Surrogate-model predictions

ML-estimated hybrid DFT (HSE06) predicts that a germanium–iron defect pair (Ge$_\text{C}$–Fe$_\text{i}$) in 4H-carborundum (remark: shallow levels aren't counted) has a (2+/+) CTL above the VBM of 0.62 eV. ML-hybrid DFT (HSE06) gives Cl on O's site next to interstitial O in MgO (space group Fm-3m) (remark: shallow levels aren't counted) a (3+/+) CTL below the CBM of 6.28 eV. surrogate hybrid DFT (HSE06) predicts that a rhenium–yttrium defect pair (Re$_\text{Hf}$–Y$_\text{Hf}$) in monoclinic hafnium dioxide (space group P2$_1$/c) has a binding energy E$_b$ for Fermi level at the conduction band minimum (positive if bound) of -0.47 eV. estimated hybrid DFT (HSE06) predicts that a zirconium-for-aluminum substitution paired with vanadium in an interstitial position in w-aluminium nitride (remark: shallow levels aren't counted) has a (4+/3+) CTL above the VBM of 0.99 eV. ML-estimated hybrid DFT (HSE06) gives C on O's site next to C on O's site in hexagonal La2O3 (space group P-3m1) (remark: shallow levels aren't counted) a (8+/6+) CTL above the VBM of 1.37 eV. surrogate hybrid DFT (HSE06) gives a sulfur substitutional paired with a vanadium substitutional in carbon (C) (space group Fd-3m) (remark: shallow levels aren't counted) a (+/0) CTL above the VBM of 3.91 eV. ML-hybrid DFT (HSE06) gives Cd on B's site next to P on N's site in BN (space group F-43m) (remark: shallow levels aren't counted) a (+/0) CTL above the VBM of 1.87 eV. ML-hybrid DFT (HSE06) predicts that a chlorine–iron defect pair (Cl$_\text{i}$–Fe$_\text{i}$) in zircon (ZrSiO$_4$) (remark: shallow levels aren't counted) has a (2+/+) CTL above the VBM of 2.66 eV. surrogate DFT (r2SCAN) predicts that oxygen interstitial migration in zinc-blende gallium(III) antimonide (space group F-43m) (2- charge state) has a migration barrier of 1.68 eV. estimated hybrid DFT (HSE06) predicts that a B atom occupying a Zn lattice site paired with a Ti atom occupying a Ga lattice site in InGaZnO₄ (indium gallium zinc oxide) (space group No. 10) (an ordered alloy) has a binding energy E$_b$ for B$_\text{Zn}^{+}$ + Ti$_\text{Ga}^{+}$ ⇌ (B$_\text{Zn}$–Ti$_\text{Ga}$)$^{2+}$ (positive if bound) of -0.15 eV. estimated hybrid DFT (HSE06) gives a magnesium–molybdenum defect pair (Mg$_\text{Ga}$–Mo$_\text{Ga}$) in monoclinic gallia a binding energy E$_b$ for Mg$_\text{Ga}^{-}$ + Mo$_\text{Ga}^{2+}$ ⇌ (Mg$_\text{Ga}$–Mo$_\text{Ga}$)$^{+}$ (positive if bound) of 0.87 eV. surrogate DFT (r2SCAN) predicts that Ga migration by the interstitial mechanism in ZnS (space group F-43m) (zinc-blende, charge +1) has a migration barrier of 1 eV.